Properties predicted by machine learning (not simulated directly):

rhombohedral KTbS2(0001) with an orthorhombic TaVO5(101) overlayer; ML-r²SCAN+rVV10 with HSE06 band edges (remark: 4f levels left out); valence band lineup (TaVO5 measured from KTbS2): -3.2 eV
ZrSrSi2O7 in P21/c; ML-r²SCAN+rVV10; compression modulus: 106 GPa
orthorhombic SrCaGe(001) with a cubic NaCl(100) overlayer; ML-r²SCAN+rVV10 with HSE06 band edges; valence band lineup (NaCl measured from SrCaGe): -5.5 eV
IrC6O4Cl2·3H2O in C2/c; ML-r²SCAN+U+rVV10; hole effective mass: 5 m_0
Ce3Pd4O14 in R-3m, (0001) surface; ML-r2SCAN; surface formation energy: 1.1 J m⁻²
trigonal GeO2(10-10) with an orthorhombic SrHfO3(001) overlayer, lattice match 3; ML-r²SCAN+rVV10 with HSE06 band edges; valence band lineup (SrHfO3 measured from GeO2): 1.3 eV
Sn2P2Se6 in P21/c; ML-r²SCAN+rVV10; direction-averaged phonon thermal conductivity of the isotopically pure crystal at 300 K from the Boltzmann transport equation with r2SCAN: 0.5 W m-1 K-1
S3Ga5 in I4/m, neutral S vacancy, S-rich; ML-r2SCAN; E_form: 2.3 eV